Estimated by a model fitted to DFT

- bcc V (110)/orthorhombic Cu2GeTe3 (121): surrogate r2SCAN+rVV10 work of separation per unit area 2.75 J/m^2
- cubic GaP (100)/rhombohedral BiFeO3 (11-20): surrogate r2SCAN+rVV10 work of separation per unit area 1.59 J/m^2
- Pm-3m SrTl(111) on P4/nmm BaHI(001): surrogate r2SCAN+rVV10 (remark: this method failed a lab check: work of separation) work of separation per unit area 0.33 J/m^2
- La (111)/molybdenum disilicide-structured WSi2 (110): surrogate r2SCAN+rVV10 (remark: this method has passed no lab check, and failed one on pairs that react) interface separation energy 2.85 J/m^2
- cubic BaSnO3 (100)/monoclinic Y2Si2O7 (110): surrogate r2SCAN+rVV10 work of separation per unit area 1.58 J/m^2
- orthorhombic BaPd (010)/rhombohedral Th3N4 (0001): surrogate r2SCAN+rVV10 (remark: this method failed a lab check: work of separation) work of separation per unit area 0.73 J/m^2
- Cu(111) on Sn-ended Ti2SnC(0001) (211 MAX structure): surrogate r2SCAN+rVV10 (remark: this method has passed no lab check, and failed one on pairs that react) interface separation energy 2.4 J/m^2
- cubic LaCd (100)/tetragonal ScPO4 (110): surrogate r2SCAN+rVV10 (remark: this method failed a lab check: work of separation) work of separation per unit area 1.18 J/m^2
- bcc Mo (111)/orthorhombic YGe3 (010): surrogate r2SCAN+rVV10 work of separation per unit area 4 J/m^2
- I41/amd WB(001) on I-42d CuPN2(101): surrogate r2SCAN+rVV10 (remark: this method failed a lab check: work of separation) work of separation per unit area 2.51 J/m^2
- cubic LaB6 (111)/hexagonal K3Bi (0001): surrogate r2SCAN+rVV10 (remark: this method failed a lab check: work of separation) work of separation per unit area 1.01 J/m^2
- C2/m NbAs2(20-1) on Fm-3m Rh(111): surrogate r2SCAN+rVV10 work of separation per unit area 3.51 J/m^2
- P63mc MoN(10-10) on P4/mmm PdHg(101): surrogate r2SCAN+rVV10 work of separation per unit area 2.16 J/m^2
- cubic YH2 (111)/cubic CoGa (110): surrogate r2SCAN+rVV10 work of separation per unit area 2.03 J/m^2
- tetragonal Hf2Si (101)/tetragonal LaCuOSe (101): surrogate r2SCAN+rVV10 (remark: this method failed a lab check: work of separation) work of separation per unit area 2.13 J/m^2
- Fm-3m Al(100) on P63/mmc Hf2S(0001): surrogate r2SCAN+rVV10 work of separation per unit area 3.61 J/m^2
- tetragonal HfSiS (001)/C40 NbGe2 (0001): surrogate r2SCAN+rVV10 work of separation per unit area 1.04 J/m^2
- cubic YPt3 (111)/fcc Au (111): surrogate r2SCAN+rVV10 work of separation per unit area 3 J/m^2
- cubic Mg2Ge (110)/cubic RbCl (100): surrogate r2SCAN+rVV10 work of separation per unit area 0.34 J/m^2
- tetragonal Ta2Si (101)/rhombohedral MoB2 (10-14): surrogate r2SCAN+rVV10 work of separation per unit area 4.25 J/m^2
- Ta(110) on Si-ended CoSi(111) (FeSi structure): surrogate r2SCAN+rVV10 (remark: this method has passed no lab check, and failed one on pairs that react) interface separation energy 4.75 J/m^2
- B27-TiB (210)/C15 NdMg2 (110): surrogate r2SCAN+rVV10 work of separation per unit area 2.4 J/m^2
- tetragonal SrHCl (001)/tetragonal BiOF (001): surrogate r2SCAN+rVV10 work of separation per unit area 0.38 J/m^2
- tetragonal NbP (101)/orthorhombic YGe (010): surrogate r2SCAN+rVV10 work of separation per unit area 2.56 J/m^2